Surrogate-model predictions

crystal	method	remark	interfacial work of separation [J m⁻²]
HoRh(110) on top of KLaO₂(10-14)	ML-predicted r2SCAN+rVV10	this method failed a lab check: work of separation	0.9
P3121 IrGe4(0001) on Pm-3m TmMg(110)	ML-predicted r2SCAN+rVV10	-	3
CuAl₂(211) on top of Nb₄AlC₃(0001)	ML-predicted r2SCAN+rVV10	-	3.9
Nb₃B₂(100) on top of InGaO₃(10-10)	ML-predicted r2SCAN+rVV10	this method failed a lab check: work of separation	2.8
Ca₃WO₆(010) on top of LaTaO₄(001)	ML-predicted r2SCAN+rVV10	-	1.9
Co₂AlSi₂(0001) on top of CdCl₂(0001)	ML-predicted r2SCAN+rVV10	this method failed a lab check: work of separation	0.3
BaCu₂O₂(001) on top of NiO(100)	ML-predicted r2SCAN+rVV10	-	1.1
MgAu(111) on top of Ta₂C(0001)	ML-predicted r2SCAN+rVV10	-	3.1
Fm-3m InTe(111) on Cmc21 MoP2(111)	ML-predicted r2SCAN+rVV10	-	1.2
Cr(100) on top of PdCoO₂(01-15)	ML-predicted r2SCAN+rVV10	-	4
interface between Ca(111) and PtSi(011) (MnP structure)	ML-predicted r2SCAN+rVV10	this method has passed no lab check, and failed one on pairs that react	2.6
HfSi(210) on top of Ca₃BN₃(110)	ML-predicted r2SCAN+rVV10	this method failed a lab check: work of separation	1.3
MoSi₂(110) on top of PdHg(101)	ML-predicted r2SCAN+rVV10	-	2.4
Pm-3m TlBr(110) on P-4m2 AlGaAs2(100) [zincblende (110)]	ML-predicted r2SCAN+rVV10	-	0.8
Mo₅Si₃(110) on top of V₅Si₃(110)	ML-predicted r2SCAN+rVV10	-	5.9
Li(100) on top of Mo₃Ge(100)	ML-predicted r2SCAN+rVV10	-	2.2